Approximate values: calculated results with some random noise added.

Entry for B on Ge's site next to a vacancy of Ge in zinc-blende SiGe (F-43m, an ordered alloy) (remark: B_Ge–v_Ge(-1) can rearrange into a lower defect): approximate r2SCAN minimum energy found with respect to the nearest pair for charge -1 and defect–defect distance 5.55 Å = 0.17 eV.
Approximate r2SCAN | F on O's site next to N on O's site in rhombohedral LaAlO3 (R-3c) | minimum energy found with respect to the nearest pair for charge 0 and defect–defect distance 4.56 Å | 0.01 eV
The approximate r2SCAN prediction for the minimum energy found with respect to the nearest pair for charge -1 and defect–defect distance 5.55 Å of the B–C complex (B_Si–C_Si) in zinc blende SiGe (ordered alloy) (remark: B_Si–C_Si(-1) can rearrange into a lower defect) is 0.03 eV.
Result for F on N's site next to S on N's site in wurtzite GaN (P63mc), approximate r2SCAN level, minimum energy found with respect to the nearest pair for charge +3 and defect–defect distance 4.5 Å: about -0.21 eV.
According to approximate r2SCAN, the minimum energy found with respect to the nearest pair for charge -2 and defect–defect distance 3.85 Å for Al on Si's site next to Al on Si's site in diamond cubic Si (Fd-3m) equals about -0.50 eV.
Q: What is the approximate r2SCAN minimum energy found with respect to the nearest pair for charge +1 and defect–defect distance 3.86 Å for the F–La complex (F_O–La_Al) in α-aluminium oxide? A: about 0.30 eV.
Note that the approximate r2SCAN minimum energy found with respect to the nearest pair for charge 0 and defect–defect distance 4.49 Å for the Ge–N complex (Ge_Y–N_O) in cubic yttrium(III) oxide (#206) is 1.13 eV.
The approximate r2SCAN value of the minimum energy found with respect to the nearest pair for charge 0 and defect–defect distance 4.5 Å for the In–Sc complex (In_Ga–Sc_Ga) in GaN (gallium(III) nitride) is about -0.16 eV.
Note that the approximate r2SCAN minimum energy found with respect to the nearest pair for charge 0 and defect–defect distance 2.52 Å for the B–N complex (B_C–N_C) in C (carbon) (#227) is about 1.40 eV.
For the Ge–P complex (Ge_Ga–P_N) in GaN (gallium(III) nitride), approximate r2SCAN gives the minimum energy found with respect to the nearest pair for charge +1 and defect–defect distance 3.74 Å as about -0.03 eV.
[approximate r2SCAN] The minimum energy found with respect to the nearest pair for charge -2 and defect–defect distance 4.04 Å for the La–N complex (La_Hf–N_O) in zircon-type hafnium orthosilicate is -0.41 eV.
Entry for C on O's site next to Sn on Hf's site in monoclinic HfO2 (P21/c): approximate r2SCAN minimum energy found with respect to the nearest pair for charge -2 and defect–defect distance 4.24 Å = about 0.47 eV.
In the approximate r2SCAN description of F on O's site next to Zr on Y's site in cubic Y2O3 (Ia-3), the minimum energy found with respect to the nearest pair for charge +2 and defect–defect distance 4.97 Å is -0.2 eV.
